Surrogate-model predictions

cubic TlBr(100)/tetragonal MgAs4(101) by estimated r2SCAN+rVV10 -> work of separation 0.4 J/m²
cubic Laves phase PrMg2(110)/cubic FeRh(100) by estimated r2SCAN+rVV10 -> work of separation 3.1 J/m²
Im-3m W(111) on P4/mmm CoPt(100) by estimated r2SCAN+rVV10 -> work of separation 5.3 J/m²
Al(111) coating on In2O3(11−20) (corundum structure) by estimated r2SCAN+rVV10 (remark: this method failed a lab check: a work of adhesion's change between two substrates) -> work of separation 1.9 J/m²
cubic MgAu(110)/tetragonal AuI(001) by estimated r2SCAN+rVV10 (remark: this method failed a lab check: work of separation) -> work of separation 0.4 J/m²
tetragonal Zr5Te4(110)/rhombohedral RbLuS2(10-11) by estimated r2SCAN+rVV10 (remark: this method failed a lab check: work of separation) -> work of separation 1 J/m²
Sr(111) coating on CaF2(111) (fluorite type) by estimated r2SCAN+rVV10 (remark: this method failed a lab check: a work of adhesion's change between two substrates) -> work of separation 0.3 J/m²
rhombohedral Ti2O3(0001)/hexagonal NiAs(10-10) by estimated r2SCAN+rVV10 -> work of separation 1.8 J/m²
B2 NdCd(110)/tetragonal Hf3Si2(100) by estimated r2SCAN+rVV10 -> work of separation 2.6 J/m²
cubic Mo3Ge(111)/low-temperature CrI3(0001) by estimated r2SCAN+rVV10 (remark: this method failed a lab check: work of separation) -> work of separation 1.6 J/m²
Pt(111) coating on Ta2B(101) (CuAl2 type) by estimated r2SCAN+rVV10 (remark: this method has passed no lab check, and failed one on pairs that react) -> work of separation 5.4 J/m²
I-42m Cu2HgGeS4(110) on P-3m1 BaMg2P2(0001) by estimated r2SCAN+rVV10 -> work of separation 0.9 J/m²